Calculated results with some random noise added

{"compound": "wurtzite GaN", "system": "beryllium interstitial beside substitutional iron on the gallium sublattice", "method": "approximate HSE06", "binding energy (positive if they attract) (Fe_Ga(-1) + Be_i(+2) → Fe_Ga–Be_i(+1)) [eV]": 1.94}
{"compound": "polar orthorhombic HfO2", "system": "first-neighbour pair formed by the Y-on-Hf substitution and N substituting for O", "method": "approximate HSE06", "remark": "N_O–Y_Hf(+4) has rearranged away from the named sites; N_O–Y_Hf(+4) may not be converged; the host may rearrange around N_O(+7); N_O(+7) may not be converged; the host may rearrange around Y_Hf(+1)", "binding energy at E_F = the host's own trapped hole's level [eV]": 0.41}